Estimated by a model fitted to DFT

According to ML-estimated HSE06, a selenium–fluorine defect pair (Se(C)–F(C)) in 4H-carborundum in P63mc (remark: shallow levels aren't counted) has a transition level above valence band (+3/+2) of 1.83 eV.